Estimates for ideal, clean interfaces

CuPd (110)/wolframite-structured MgWO4 (−111) interface by ML-predicted r2SCAN+rVV10 (remark: this method failed a lab check: a work of adhesion's change between two substrates) -> interface separation energy 0.92 J m-2
orthorhombic Mo2C (111)/tetragonal TiH2 (112) interface by ML-predicted r2SCAN+rVV10 -> work of separation per unit area 3.13 J m-2